Learned estimates of DFT results for possibly hypothetical materials.

Within ML-r2SCAN+rVV10, ordered K0.5Na0.25Li0.25MgF3 [Fm-3m] is found to have a zero-point vibrational energy of 53.0 meV atom⁻¹.
GeF4 (tetrafluorogermane) [I4/mmm] was studied in ML-r2SCAN+rVV10, where its zero-point vibrational energy equals 62.0 meV atom⁻¹.
Within ML-r2SCAN meta-GGA, NaYMgTeO6 [P2_1] is found to have a zero-point vibrational energy of 68.0 meV atom⁻¹.
Within ML-r2SCAN meta-GGA, Sc4MnNb3 [Pm-3m] is found to have a zero-point vibrational energy of 28.4 meV atom⁻¹.
CaZn5S6 [C2/m] was studied in ML-r2SCAN meta-GGA, where its zero-point vibrational energy equals 34.6 meV atom⁻¹.
Ba4CoTaO8 [Cm] was studied in ML-r2SCAN+U, where its zero-point vibrational energy equals 49.1 meV atom⁻¹.
Within ML-r2SCAN meta-GGA, Si3P4 [P31c] is found to have a zero-point vibrational energy of 60.6 meV atom⁻¹.
Ca2SrO3 [Immm] was studied in ML-r2SCAN+U, where its zero-point vibrational energy equals 49.8 meV atom⁻¹.
Within ML-r2SCAN+rVV10, K19Ba3Bi2Se3Cl25 [P-1] is found to have a zero-point vibrational energy of 22.3 meV atom⁻¹.
Within ML-r2SCAN+rVV10, MgCdTeSe [R3m] is found to have a zero-point vibrational energy of 26.4 meV atom⁻¹.
Within ML-r2SCAN+rVV10, Y2Te3 (diyttrium tritelluride) [I4_1md] is found to have a zero-point vibrational energy of 20.6 meV atom⁻¹.
BaNd2ZnS5 [I4/mcm] was studied in ML-r2SCAN meta-GGA, where its zero-point vibrational energy equals 31.2 meV atom⁻¹.
LaOI [P4/nmm] was studied in ML-r2SCAN meta-GGA, where its zero-point vibrational energy equals 35.3 meV atom⁻¹.
Cu4MgBi2S7 [C222_1] was studied in ML-r2SCAN meta-GGA, where its zero-point vibrational energy equals 33.7 meV atom⁻¹.
Cs4SrBr6 [P-4m2] was studied in ML-r2SCAN+rVV10, where its zero-point vibrational energy equals 13.4 meV atom⁻¹.
Within ML-r2SCAN+U, LiAgCo2O4 [P6_3/mmc] is found to have a zero-point vibrational energy of 77 meV atom⁻¹.
NiAsS [P213] was studied in ML-r2SCAN meta-GGA, where its zero-point vibrational energy equals 40.2 meV atom⁻¹.
Within ML-r2SCAN meta-GGA, PtSi23 [Pm-3n] is found to have a zero-point vibrational energy of 58.4 meV atom⁻¹.
Within ML-r2SCAN+rVV10, ordered InSb0.125P0.875 [F-43m] is found to have a zero-point vibrational energy of 35.7 meV atom⁻¹.
Within ML-r2SCAN meta-GGA, SnTiO4 [P1] is found to have a zero-point vibrational energy of 72.2 meV atom⁻¹.
Within ML-r2SCAN meta-GGA, ZnGe4O9 [P4_2mc] is found to have a zero-point vibrational energy of 79 meV atom⁻¹.
Within ML-r2SCAN+U, TiNa3O6 [R-3] is found to have a zero-point vibrational energy of 60.7 meV atom⁻¹.
Within ML-r2SCAN meta-GGA, CaMg4Bi2Pd [R-3] is found to have a zero-point vibrational energy of 26.5 meV atom⁻¹.
MnRh2S4 [Fd-3m] was studied in ML-r2SCAN meta-GGA, where its zero-point vibrational energy equals 46.2 meV atom⁻¹.
NbCoAs [Pnma] was studied in ML-r2SCAN meta-GGA, where its zero-point vibrational energy equals 36.4 meV atom⁻¹.
BaAsSe2 [C2] was studied in ML-r2SCAN+rVV10, where its zero-point vibrational energy equals 22.2 meV atom⁻¹.
Within ML-r2SCAN meta-GGA, Cd2LuGaS5 [Cmc2_1] is found to have a zero-point vibrational energy of 34.8 meV atom⁻¹.
ScCeS3 [Cmcm] was studied in ML-r2SCAN meta-GGA, where its zero-point vibrational energy equals 37.2 meV atom⁻¹.
Within ML-r2SCAN meta-GGA, BAsPb3C2O12 [P-1] is found to have a zero-point vibrational energy of 89 meV atom⁻¹.
antifluorite dipotassium monosulfide was studied in ML-r2SCAN+rVV10, where its zero-point vibrational energy equals 24.4 meV atom⁻¹.
La3ZnBi5 [P6_3/mcm] was studied in ML-r2SCAN+rVV10, where its zero-point vibrational energy equals 15.0 meV atom⁻¹.
Pb2OBrF [Cmme] was studied in ML-r2SCAN meta-GGA, where its zero-point vibrational energy equals 29.8 meV atom⁻¹.